# Neural-network predictions for possibly hypothetical materials (not first-principles results)

- La3PrIn4Ga4 in Pmna: ML-DFT (r2SCAN) B 60 GPa
- VInAuCu in F-43m: ML-DFT (r2SCAN) B 120 GPa
- Rb4NaMg3F12 in Im-3m: ML-DFT (r2SCAN) B 60 GPa
- Sr3Zn3Ge4Pt10Au18 in P-1: ML-DFT (r2SCAN) B 128 GPa
- Ca2MgIr2In3 in Cm: ML-DFT (r2SCAN) B 63 GPa
- Cr2Fe2SiSb4W4 in R-3: ML-DFT (r2SCAN) B 137 GPa
- PdIr2Te6 in P-31m: ML-r2SCAN+rVV10 B 59 GPa
- BaZn5Cd2Ge5 in I4/mmm: ML-DFT (r2SCAN) B 62 GPa
- Ca8Te6SeS in C2/m: ML-r2SCAN+rVV10 B 45 GPa
- Sc6BiSb2P3 in C2/m: ML-r2SCAN+rVV10 B 82 GPa
- Ho4AlGa12 in Im-3m: ML-DFT (r2SCAN) B 78 GPa
- Ca6ZnGa in I4/mmm: ML-DFT (r2SCAN) B 24 GPa
- CaMoO4 in I41/a: ML-DFT (r2SCAN) B 83 GPa
- SrU2Mg3 in P4/mmm: ML-DFT (r2SCAN) B 37 GPa
- Mg5Au6P in Amm2: ML-DFT (r2SCAN) B 90 GPa
- Co2Be2Al in I4/mmm: ML-DFT (r2SCAN) B 170 GPa
- Sr2VF6 in P2_1/c: ML-r2SCAN+U B 40 GPa
- BaPt3 in R-3m: ML-DFT (r2SCAN) B 120 GPa
- TiRh6Au5 in Cmmm: ML-DFT (r2SCAN) B 204 GPa
- SmTiGa2Rh3 in I4mm: ML-DFT (r2SCAN) B 142 GPa
- Y18Zn13Pd3Rh2 in F-43m: ML-DFT (r2SCAN) B 73 GPa
- Mg4CuSe5 in Cm: ML-r2SCAN+rVV10 B 50 GPa
- KIn2 in P6_3/mmc: ML-DFT (r2SCAN) B 27 GPa
- SrVO3F in Pnma: ML-DFT (r2SCAN) B 68 GPa
- BaBeSiO4 in P6_3: ML-r2SCAN+rVV10 B 100 GPa
- PbInON in Pmc2_1: ML-DFT (r2SCAN) B 43 GPa
- C8H18O12Pu in P-1: ML-r2SCAN+rVV10 B 16 GPa
- VCu2P3 in P4mm: ML-DFT (r2SCAN) B 131 GPa
- Ce2In3Ga5 in Ibam: ML-DFT (r2SCAN) B 63 GPa
- AlCrPaO6 in P4_2nm: ML-r2SCAN+U B 223 GPa
- SrIr2GaGe in P4/nmm: ML-DFT (r2SCAN) B 136 GPa
- ZnGaO(BO3) in Pnma: ML-DFT (r2SCAN) B 167 GPa